ML-DD-RSH-CAM predicts that a Li dopant on a Ho site (Li_Ho) in FrHoCdS3 (space group No. 63) (remark: further charges may be stable; 4f levels left out) has a (0/-) acceptor level above the valence band of 1.16 eV.